Values estimated by a neural network for known or invented materials (not calculations).

With ML-r2SCAN meta-GGA, we obtain for the zinc oxide (000-1)–BeAu interface an areal energy density of the interface of -2.6 J/m². With ML-r2SCAN meta-GGA, we obtain for TaTe2 on N-terminated diamond(001) an areal energy density of the interface of 3.5 J/m². With ML-r2SCAN meta-GGA, we obtain for the aluminum arsenide (110)–TiZn2 interface an areal energy density of the interface of 0.9 J/m². With ML-r2SCAN meta-GGA, we obtain for the α-Ga2O3(0001)–VNi3 interface an areal energy density of the interface of 0.7 J/m². Calculations on the beryllium telluride (001)–IrGa interface with ML-r2SCAN meta-GGA yield an areal energy density of the interface of 0.8 J/m². Calculations on Nb5Si3 on 6H-SiC(000-1) with ML-r2SCAN meta-GGA yield an areal energy density of the interface of 2.5 J/m². With ML-r2SCAN meta-GGA, we obtain for the β-Ga2O3(-201)–Lu3Si5 interface an areal energy density of the interface of -4.2 J/m². With ML-r2SCAN meta-GGA, we obtain for the germanium(110)–LaPb3 interface an areal energy density of the interface of 0.3 J/m².